According to ML-r²SCAN+rVV10, monoclinic CsY2CuOS3 (P2/m, monoclinic) has a bulk modulus B of 63 GPa. According to ML-r²SCAN+rVV10, amorphous Zn52Sn24Sb24 oxide (remark: a learned potential made the glass) has a modulus of elasticity of 106 GPa. According to ML-DFT-r2SCAN, amorphous Al67B18Mg15 oxide (remark: a learned potential made the glass) has a static dielectric constant ε0 of 8. According to ML-DFT-r2SCAN, dilute-limit Ni incorporation in cubic Pt (Fm-3m, cubic) has a solution energy relative to the elemental solute of -0.4 eV. At the ML-r²SCAN+rVV10 level, the tetragonal V3B2 (100)/rhombohedral Y6WO12 (10-11) interface, lattice match 3 (remark: this method failed a lab check) shows an interface separation energy of 2.6 J/m^2. According to ML-DFT-r2SCAN, monoclinic Mg3Ag6In2 (C2/m, monoclinic) has a ħω_p of 6.2 eV. According to ML-DFT-r2SCAN, amorphous Te70Ta30 oxide (remark: a learned potential made the glass) has a static dielectric constant ε0 of 23. At the ML-r²SCAN+rVV10 with HSE06 band edges level, Ag (111)/Li2O (111) shows a barrier height ΦBn of 5.1 eV. At the ML-DFT-r2SCAN level, rhombohedral Ni4Ta3VO12 (R-3, rhombohedral) shows an estimated energy gap of 0.2 eV. According to ML-DFT-HSE06, ZnAuF6 (R-3) has an electronic part of the relative permittivity (εel) of 3.3. According to ML-DFT-r2SCAN, a crystalline HfMo gate electrode on a-HfO2 (remark: a learned potential made the glass) has an unrelaxed work of separation of 3.7 J/m^2. At the ML-DFT-r2SCAN level, monoclinic Rh3Pd8 (1 1 3) (C2/m, monoclinic) shows an E_surf of 1.7 J/m^2. At the ML-DFT-r2SCAN level, orthorhombic GdTaON2 (Pnma, orthorhombic) shows a bulk modulus B of 214 GPa. According to ML-HSE06 + spin-orbit coupling, GaAs/Hg0.1875Zn0.5625Cd0.25S0.4375Se0.4375Te0.125 grown on GaAs(001) (remark: this method failed a lab check) has a barrier height for electrons going from the first layer to the second layer of -0.4 eV. According to ML-DFT-r2SCAN, monoclinic GeRhPb2 (1 1 0) (C2/m, monoclinic) has an E_surf of 0.5 J/m^2. At the ML-r²SCAN+rVV10 with HSE06 band edges level, trigonal PtSe2 (0001) on top of orthorhombic Sr3GeO (100) (remark: this method failed a lab check) shows a barrier height ΦBn of 0.8 eV. At the ML-DFT-r2SCAN level, orthorhombic Ca(N3)2 (Fddd, orthorhombic) shows a Tr(κL)/3 of the isotopically pure material at 300 K (BTE, r2SCAN functional) of 2.3 W/(m K). According to ML-r²SCAN with HSE06 band edges, YC2 on Si(001), with segregated Al (remark: this method failed a lab check) has a barrier height ΦBn of 0.4 eV. At the ML-DFT-r2SCAN level, tetragonal BaCuOs2F12 (I-42m, tetragonal) shows an estimated energy gap of 0.5 eV. According to ML-r²SCAN with HSE06 band edges, vanadium on the praseodymium site in monoclinic Pr2(HPO3)3·H2O (P21/c, monoclinic) (remark: further charges may be stable; 4f levels left out) has a trap level Et − Ev (0/1-) of 4.4 eV. According to ML-DFT-r2SCAN, hexagonal Mg6Ni36Sb7P14 (P-6, hexagonal) has an estimated energy gap of 0.0 eV. At the ML-DFT-r2SCAN level, Mg2Ge2AsP3 (C2) (temperature: 300) shows a Tr(κL)/3 of the isotopically pure material at 300 K (BTE, r2SCAN functional) of 18 W/(m K). According to ML-DFT-r2SCAN, monoclinic Th6N5F (C2/m, monoclinic) has an elastic shear modulus of 77 GPa. At the ML-r²SCAN+rVV10 level, the rhombohedral Bi2Te3 (0001)/cubic SrF2 (110) interface (remark: this method failed a lab check) shows an interface separation energy of 0.2 J/m^2. According to ML-r²SCAN on a learned potential's paths, interstitial palladium (Pd_i) diffusion in cubic Pd2AuIn (Fm-3m, cubic) (path: the easiest) has a migration barrier of 0.3 eV. According to ML-DFT-r2SCAN, a Ba3Ni gate electrode on a-Al2O3, interfacial oxygen 2 nm⁻² (remark: a learned potential made the glass; this method failed a lab check) has a gate electrode EWF of 3.1 eV. At the ML-HSE06 + spin-orbit coupling level, GaAs0.4375Sb0.5625/In0.4375Ga0.5625P grown on In0.0625Al0.9375P(001) (remark: this method failed a lab check) shows a barrier height for holes going from the first layer to the second layer of 1.3 eV. According to ML-r²SCAN+rVV10, triclinic SnBr4 (P-1, triclinic) has a bulk modulus B of 9 GPa. At the ML-DFT-r2SCAN level, monoclinic Sr2Ir4Ge3As (0 1 1) (P2/c, monoclinic) shows an E_surf of 1.2 J/m^2. At the ML-r²SCAN+rVV10 with HSE06 band edges level, tetragonal Mo2B (211) on top of cubic SrTiO3 (100), lattice match 3 (remark: this method failed a lab check) shows a barrier height ΦBn of 0.4 eV. At the ML-DFT-r2SCAN level, Sr3In2Ge4 (C2/m) shows a formation energy from the elements of -0.6 eV/atom. At the ML-r²SCAN+rVV10 level, monolayer α-In2Se3 (octahedral In down) on AuAl2(111) shows an unrelaxed work of separation W_sep of 1.4 J/m^2.